Estimates, from a fitted model

# ML-estimated formation energy [eV/atom]; ML-estimated Debye temperature [kelvins]; ML-estimated Hill shear modulus [GPa]; ML-estimated bulk modulus [GPa]; ML-estimated highest Γ-point phonon frequency [cm⁻¹]
DyCl2.98Br0.02: -2.59, 190, 11.9, 27.5, 290
Hf3Tl: -0.19, 220, 51, 110, 160
MnIrO4 [#13]: -1.33, 500, 103, 257, 760
BaCl2K2O: -2.41, 220, 14.2, 27.1, 320
BrNO: 0.08, 150, 5.5, 8.7, 1500
NCF3SeO3: -0.85, 180, 6.2, 10.9, 1800
Rb2Na3Cd3Br11: -1.52, 140, 7.3, 15.2, 210
Cs3In2F9: -2.94, 190, 12.8, 23.3, 530
CuGe: 0.00, 330, 45.8, 102, 250
Cs3La4Cl3O18: -1.88, 250, 17.3, 42.1, 1100
GaCl: -0.92, 190, 9.7, 17.6, 190
Li0.97Cs0.03CaS2.058: -1.75, 360, 24.3, 45.0, 430
Ti3O8: -2.70, 560, 56, 98, 980
Nd2Rh2SiO8: -2.62, 440, 68, 162, 860
CaWN2: -1.13, 550, 161, 231, 760
Ho3Zn11 [#71]: -0.38, 300, 42.8, 76, 230
Al4In2FeNi4: -0.42, 390, 69, 135, 370
Sr5Tc3Sb2O16: -2.32, 330, 36.1, 83, 840
Re3N7: 0.21, 390, 89, 171, 1000
VCr2: -0.01, 530, 88, 222, 400
Ga3Au: -0.16, 220, 24.5, 81, 200
KPd13 [#226]: -0.03, 280, 48.0, 161, 240
Cu3TeSe3Cl: -0.29, 210, 16.7, 48.3, 260
YBi3 [#62]: -0.53, 130, 14.5, 53, 120
MoSO4: -1.56, 300, 19.1, 26.9, 1100
Li4V60 [#12]: 0.00, 380, 42.5, 156, 350
Ga2Sb: -0.08, 210, 24.0, 54, 190
SnTe2: -0.21, 150, 14.3, 29.0, 170
Y5As3: -1.38, 300, 44.0, 78, 230
Na3PrBeBr3Cl5: -2.06, 190, 9.1, 20.9, 490
IrRu3O8: -1.02, 520, 100, 284, 740
AgYbCl4: -1.87, 160, 10.1, 29.0, 280